ML-DFT-HSE06 predicts that amorphous Sr41Mg42Si17 oxide (remark: a learned potential made the glass) has a predicted E_g (with band tails) of 4.58 eV. ML-DFT-r2SCAN predicts that Ba2Bi2O5 [P21/m, monoclinic] has an optical dielectric constant calculated with r2SCAN of 4.23. ML-DFT-r2SCAN predicts that SmPdGa2 [P4/nmm, tetragonal] has a room-temperature resistivity of 44.3 micro-ohm cm. ML-r2SCAN+rVV10 with HSE06 band edges predicts that the Cu3Au (111)–MoS2 monolayer interface (remark: this method failed a lab check) has an n-type Schottky barrier of 0.50 eV. ML-r2SCAN with HSE06 band edges predicts that a NiSb2 contact on Si (111) (remark: this method failed a lab check) has an n-type Schottky barrier of 0.63 eV. an ML model of a dielectric-dependent hybrid + spin-orbit coupling predicts that the interface of NaTaO3 with CaHfO3, (001) orientation, at the in-plane lattice constant of KNbO3 (remark: this method failed a lab check) has a conduction-band edge of the second layer above that of the first layer of 2.35 eV. ML-DFT-r2SCAN gives Sr9Mg3In4Ga8 [Pmm2, orthorhombic] a formation energy from the elements of -0.47 eV atom⁻¹. an ML model of a dielectric-dependent hybrid + spin-orbit coupling gives the interface of SrxPb1−xTiO3 (x = 0.5) with CaSnO3, (001) orientation, at the in-plane lattice constant of BiScO3 (remark: this method failed a lab check) a conduction-band edge of the second layer above that of the first layer of 0.35 eV.